At the ML-r2SCAN and HSE06 level, Ga4TeSe3 (P3m1) shows a static dielectric constant of 8.9.
According to ML-DFT-r2SCAN, CuSrAl₄O₈ (#44) has a static dielectric constant of 9.9.
According to ML-DFT-r2SCAN, Cu₂AgSnP₇ (#21) has a static dielectric constant of 17.7.
At the ML-DFT-r2SCAN level, Ba₂ZnSO₆ (#225) shows a static dielectric constant of 20.0.
At the ML-r2SCAN+U and HSE06 level, SiMn₂O₆ (#218) shows a static dielectric constant of 14.2.
At the ML-r2SCAN0 level, CsYZnO₃ (#63) shows a static dielectric constant of 11.2.
According to ML-PBEsol+U, LiNa₃Ru₂O₆ (#12) has a static dielectric constant of 15.1.
According to ML-r2SCAN and HSE06, SrGaSbNO7 (P-1) has a static dielectric constant of 10.0.
According to ML-r2SCAN and r2SCAN+rVV10, CuC₂NH₂I (#2) has a static dielectric constant of 5.40.
At the ML-r2SCAN+rVV10 and HSE06 level, Na₅Cr₃F₁₄ (#14) shows a static dielectric constant of 6.35.
According to ML-DFT-r2SCAN, CaGaSbO₅ (#15) has a static dielectric constant of 12.6.
At the ML-r2SCANh level, RbNaRe₂O₈ (#12) shows a static dielectric constant of 4.97.
According to ML-r2SCAN+U and HSE06, BiMnS(SbS4) (P-1) has a static dielectric constant of 30.8.
According to ML-DFT-HSE06, Cu2CdSiTe4 (I-42m) has a static dielectric constant of 11.0.
At the ML-DFT-r2SCAN level, Tl2Mo2TeO9 (P21/c) shows a static dielectric constant of 22.2.
At the ML-r2SCAN and HSE06 level, Ba₈SrZn₃Sn₃O₂₄ (#13) shows a static dielectric constant of 18.7.